ML-r²SCAN+rVV10 with HSE06 band edges gives an O substitutional on Sb in BGaAlSb3 (space group No. 44) (under the most favorable growth conditions for the defect) (remark: further charges may be stable) a formation energy (EF = Eg/2) of 3.6 eV.
ML-r²SCAN+rVV10 with HSE06 band edges predicts that interstitial Te in Zn4TeSe3 (space group P-43m) (in the growth that favours it most) (remark: further charges may be stable) has a formation energy (EF = Eg/2) of 2.9 eV.
ML-r²SCAN with HSE06 band edges predicts that Fe on V's site in FeVO4 (space group P2/c) (in the growth that favours it most) (remark: further charges may be stable) has a formation energy (EF = Eg/2) of 1.5 eV.
an ML model of the study of a defect (r²SCAN, against HSE06's band edges) gives a Mn substitutional on Cu in Cs3LiCu2Te2S (space group No. 63) (remark: further charges may be stable) a defect formation energy at mid-gap under the most favorable growth conditions of 1.2 eV.
ML-r²SCAN with HSE06 band edges gives a Cl substitutional on O in RbSm(TiO3)2 (space group No. 15) (under the most favorable growth conditions for the defect) (remark: further charges may be stable) a formation energy (EF = Eg/2) of 0.4 eV.
an ML model of the study of a defect (r²SCAN, against HSE06's band edges) predicts that antisite O on the Hg sublattice in SrCr2HgI2O12 (space group No. 160) (remark: further charges may be stable) has a defect formation energy at mid-gap under the most favorable growth conditions of 2.4 eV.
ML-r²SCAN with HSE06 band edges gives H at an interstitial site in Cu2GaAlSe4 (space group No. 121) (under the most favorable growth conditions for the defect) (remark: further charges may be stable) a formation energy (EF = Eg/2) of 1.9 eV.
ML-r²SCAN with HSE06 band edges gives an O-site vacancy in VO(AsO4) (vanadyl arsenate) (space group No. 85) (under the most favorable growth conditions for the defect) (remark: further charges may be stable) a formation energy (EF = Eg/2) of 0.4 eV.
an ML model of the study of a defect (r²SCAN, against HSE06's band edges) predicts that H at an interstitial site in FeGa2S4 (iron thiogallate) (space group No. 164) (remark: further charges may be stable) has a defect formation energy at mid-gap under the most favorable growth conditions of 1.4 eV.
ML-r²SCAN with HSE06 band edges gives a F-site vacancy in CaZnAsF (space group No. 129) (under the most favorable growth conditions for the defect) (remark: further charges may be stable) a formation energy (EF = Eg/2) of 1.1 eV.
an ML model of the study of a defect (r²SCAN, against HSE06's band edges, with one trapped carrier's self-interaction removed) gives Zn on Sn's site in ZrSnO4 (space group Cmmm) (remark: further charges may be stable) a defect formation energy at mid-gap under the most favorable growth conditions of 2.0 eV.
ML-r²SCAN with HSE06 band edges gives Se on As's site in LaZnAsO (space group P4/nmm) (in the growth that favours it most) (remark: further charges may be stable) a formation energy (EF = Eg/2) of 0.4 eV.
ML-r²SCAN with HSE06 band edges predicts that interstitial Ga in AgGaS2 (space group I-42d) (in the growth that favours it most) (remark: further charges may be stable) has a formation energy (EF = Eg/2) of 2.4 eV.
ML-r²SCAN with HSE06 band edges gives a Tm substitutional on Pr in PrScSiO5 (space group No. 2) (under the most favorable growth conditions for the defect) (remark: further charges may be stable) a formation energy (EF = Eg/2) of 0.4 eV.
an ML model of the study of a defect (r²SCAN, against HSE06's band edges, with one trapped carrier's self-interaction removed) gives Zn at an interstitial site in Be3S4 (space group No. 135) (remark: further charges may be stable) a defect formation energy at mid-gap under the most favorable growth conditions of 3.1 eV.
ML-r²SCAN with HSE06 band edges predicts that a Br substitutional on S in FePS (space group No. 14) (under the most favorable growth conditions for the defect) (remark: further charges may be stable) has a formation energy (EF = Eg/2) of 2.6 eV.